# Estimates from a network trained on simulations for materials that may not exist

When the interface between Al and a-ZrO₂, with 7 O/nm² at the interface is calculated with ML-r2SCAN (remark: a learned potential made the glass), the unrelaxed work of separation is 3.6 J m-2.